Surrogate-model predictions

α-Ti3AlC2(0001) covered by cubic HfW2(110) was studied in ML-r²SCAN+rVV10, where its work of separation per unit area equals 4.5 J m-2.
Within ML-r²SCAN+rVV10, Ibam SiSe2(010) on F-43m TiNiSn(110) is found to have a work of separation per unit area of 1.1 J m-2.
Within ML-r²SCAN+rVV10, orthorhombic LaAsTe(001) covered by orthorhombic NiGe(101) (remark: this method failed a lab check: work of separation) is found to have a work of separation per unit area of 1.6 J m-2.
Fm-3m Co2MnSi(110) on Fd-3m ZnAl2S4(110) was studied in ML-r²SCAN+rVV10 (remark: this method failed a lab check: work of separation), where its work of separation per unit area equals 1.4 J m-2.